Within ML-r²SCAN, Li3Fe4Ni2Ag2Pt6 (P-4m2) is found to have a modulus of rigidity of 60 GPa.
Within ML-r²SCAN, a dilute Mn impurity in platinum (Pt) (#225) is found to have an enthalpy of solution from the pure element of -2.15 eV.
a crystalline W3TaC4/amorphous HfSiO4 gate stack, with 2 O/nm² at the interface was studied in ML-r²SCAN (remark: a learned potential made the glass), where its unrelaxed W_sep equals 1.95 J m⁻².
Na3TiCrFeSe5S (#10) was studied in ML-r²SCAN, where its hole effective mass mh* equals 1.11 m₀.